Surrogate-model predictions (not simulated directly):

When Si<sub>49</sub>As<sub>14</sub>S<sub>23</sub>Se<sub>14</sub> glass is calculated with ML-r2SCAN+rVV10 (remark: a learned potential made the glass), the formation energy E<sub>f</sub> is -0.21 eV per atom.
We ran ML-r2SCAN+rVV10 on 49.3B<sub>2</sub>O<sub>3</sub>–50.7ZnO glass (mol%) (remark: a learned potential made the glass) and found that its formation energy E<sub>f</sub> is -2.25 eV per atom.
We ran ML-r2SCAN with HSE06's shift on Ge<sub>8</sub>Sb<sub>5</sub>As<sub>87</sub> glass (remark: a learned potential made the glass; this method failed a lab check) and found that its predicted Tauc gap is 0.82 eV.
When Ge<sub>61</sub>Sb<sub>17</sub>Se<sub>22</sub> glass is calculated with ML-r2SCAN with HSE06's shift (remark: a learned potential made the glass; this method failed a lab check), the predicted Tauc gap is 0.36 eV.
When a (110)-oriented surface of cubic SnNbRe<sub>2</sub> (space group Fm-3m) is calculated with ML-r²SCAN, the electron work function is 4.50 eV.
We ran ML-r²SCAN on a (100)-oriented surface of monoclinic ZnGaAl<sub>2</sub>SiN<sub>5</sub> (space group P2<sub>1</sub>) and found that its surface energy per unit area is 2.09 J/m^2.
When As4InAl (space group I4/mmm) is calculated with ML-r²SCAN, the bare plasma frequency ω<sub>pl</sub> is 3.46 eV.
When orthorhombic Ca<sub>3</sub>LaTe<sub>4</sub> (space group Cmmm) is calculated with ML-r2SCAN+rVV10, the shear modulus is 28.0 GPa.
When tetragonal Li<sub>2</sub>CdZrF<sub>8</sub> (space group I-4) (for T = 300 K) is calculated with ML-r²SCAN, the κ<sub>lat</sub> without phonon-isotope scattering is 3.06 W/(m·K).
When the (100) surface of Ga26MnN27 (space group Fm-3m) is calculated with ML-r²SCAN, the surface energy per unit area is 1.01 J/m^2.
When Ba2CoP2 (space group C2/m) is calculated with ML-r2SCAN+rVV10, the shear modulus is 26.5 GPa.
We ran ML-r²SCAN on a film of ZrNi<sub>2</sub>Ga on Si (100), with Ga segregation and found that its interfacial energy is 0.25 J/m^2.
When Cm InGa3N4(010) [wurtzite (11-20)] on F-43m InSb(111)A is calculated with ML-r2SCAN+rVV10 (remark: this method failed a lab check), the work of separation per unit area is 1.11 J/m^2.
When orthorhombic CsCuTiSeS<sub>2</sub> (space group Cmc2<sub>1</sub>) is calculated with ML-r2SCAN+rVV10, the valence-band hole effective mass is 0.71 m₀.
When Zn replacing Ge (Zn<sub>Ge</sub>) in monoclinic GeSeS (space group P2<sub>1</sub>/c) is calculated with ML-r2SCAN+rVV10 with HSE06 band edges (remark: further charges may be stable), the acceptor ionization energy (0/-1) is 1.06 eV.
When Zn<sub>0.625</sub>Hg<sub>0.375</sub>S/Ga<sub>0.6875</sub>Al<sub>0.3125</sub>As grown on ZnSe(001) is calculated with ML-HSE06 with spin–orbit coupling (remark: this method failed a lab check), the valence band offset ΔE<sub>v</sub> (positive if lower in Al<sub>0.3125</sub>Ga<sub>0.6875</sub>As) is -0.92 eV.
When monoclinic Sn<sub>3</sub>(GaO<sub>3</sub>)<sub>2</sub> (space group C2/m) is calculated with ML-r²SCAN, the incompressibility is 39.4 GPa.
When monolayer α-In2Se3 (tetrahedral In down) on Mo(111) is calculated with ML-r2SCAN+rVV10, the unrelaxed W<sub>sep</sub> is 4.82 J/m^2.
When HoBr3 (space group C2/m) is calculated with ML-r2SCAN+rVV10 (remark: without LO-TO splitting), the highest-frequency Γ mode without LO–TO splitting is 186 cm^-1.
We ran ML-r2SCAN+U on Ba7Fe7F34 (space group C2/m) (at 300 K) and found that its κ<sub>lat</sub> without phonon-isotope scattering is 0.99 W/(m·K).
When tetragonal Li<sub>2</sub>BaPbO<sub>4</sub> (space group I-42m) is calculated with ML-r²SCAN, the CBM effective mass is 0.49 m₀.
We ran ML-r2SCAN+U on triclinic SrLa<sub>2</sub>CoO<sub>6</sub> (space group P-1) and found that its CBM effective mass is 10.4 m₀.
We ran ML-r2SCAN on a learned potential's paths on v<sub>Ca</sub> migration in cubic Ca<sub>7</sub>SiO<sub>8</sub> (space group Fm-3m) (ion charge: 2, path: the easiest) and found that its E<sub>m</sub> is 1.25 eV.
We ran ML-r²SCAN on trigonal La<sub>2</sub>InSn<sub>6</sub> (space group P-3m1) and found that its predicted VBM–CBM gap is 0.00 eV.